Cu(111)/GaPO4(01−12) interface / ML-r²SCAN+rVV10 / equilibrium interface separation d_eq: 1.75 angstrom